K2RuCl6 (No. 12) was studied in ML-r²SCAN+U+rVV10, where its mdh* equals 5.6 m0. Within ML-HSE06 hybrid DFT, Ca3Bi2O7 (No. 40) is found to have a mdh* of 4.1 m0. Rb5Re3Te10Pt2F20 (No. 15) was studied in ML-r²SCAN+rVV10, where its mdh* equals 6.1 m0. NdYHfO5 (P21/m) was studied in ML-r²SCAN+rVV10, where its mdh* equals 3.65 m0. Within ML-r²SCAN+rVV10, La2NI3 (C2/m) is found to have a mdh* of 3.62 m0. Within ML-r2SCAN meta-GGA, BaCe2CoSe5 (No. 140) is found to have a mdh* of 11.8 m0. Within ML-r²SCAN+U+rVV10, SiCu2O6 (P-31m) is found to have a mdh* of 5.7 m0. Within ML-r2SCAN meta-GGA, Rb2SrZn2S4 (C2/m) is found to have a mdh* of 3.11 m0. K3MnGaWF13 (No. 81) was studied in ML-r²SCAN+U, where its mdh* equals 17.0 m0. Within ML-r²SCAN+U, CsNiCoF6 (No. 1) is found to have a mdh* of 13.3 m0. Within ML-r²SCAN+rVV10, C4H13NO6P2Zn (No. 2) is found to have a mdh* of 8.7 m0. TlBaYCl6 (No. 163) was studied in ML-r²SCAN+rVV10, where its mdh* equals 1.58 m0.